Neural-network predictions (not simulated directly)

## lithium beryllium gallium arsenide (LiBeGaAs₂) (P4̄m2, No. 115), (112) face
ML-DFT-r2SCAN results
ionization energy: 4.60 eV

## melt-quenched amorphous Si₈₁N₁₃O₆ (mass density 2.220 g cm⁻³)
ML-r2SCAN+rVV10 results
remark: a learned potential made the glass
Young's modulus: 110 GPa

## MgS0.3125Se0.6875/In0.9375Ga0.0625P on InP(001)
ML-HSE06+SOC results
remark: this method failed a lab check
electron barrier from the first layer into the second: -0.83 eV

## Ga2Sn6Bi3As2 (R-3m)
ML-r2SCAN+rVV10 results
bulk modulus: 50.2 GPa